Estimates, from a fitted model

Columns: ML-estimated bulk modulus B [gigapascals]; ML-estimated enthalpy of formation [eV/at.]; ML-estimated Debye temperature [K]; ML-estimated elastic modulus [GPa]; ML-estimated polycrystalline shear modulus [GPa]
K5V3O10 = 30.9 -2.39 290 36 13.8
Li2Ce(PO4)2 = 67 -2.91 456 90 35.5
CsBi = 13.3 -0.49 98.6 17 6.3
CoRhPdSb = 171 -0.30 275 150 55
Ti2In2O7 = 207 -2.65 530 230 85
FeSi(OH)6 = 68 -1.55 548 80 33.7
ReIrCoGe = 273 -0.16 254 200 77
CsMoAsO6 = 43.2 -1.87 290 65 25.2